PaBrCl3 (C2/m) was studied in ML-r2SCAN+rVV10, where its effective mass of electrons equals 12.4 mₑ.
Within ML-r2SCAN, CrVSi₂ (chromium vanadium silicide) (Pbam, orthorhombic) is found to have a K_0 of 163 GPa.
Within ML-r2SCAN+rVV10, a film of Sc (0001) on YTaO₄ (010) (remark: this method failed a lab check) is found to have a work of separation (WoS) of 1.99 J m-2.
a film of TiN (001) on TeO₂ (101) was studied in ML-r2SCAN+rVV10 with HSE06 band edges, where its electron injection barrier equals 1.33 eV.